Estimated by a model fitted to DFT

* Fm-3m CoSi2(110) on Pm-3m LaSn3(110): surrogate r2SCAN+rVV10 work of separation per unit area 1.96 J/m2
* Co2MnSi(110) [Fm-3m] on a LiBr(100) [Fm-3m] substrate: surrogate r2SCAN+rVV10 (remark: this method failed a lab check: work of separation) work of separation per unit area 0.4 J/m2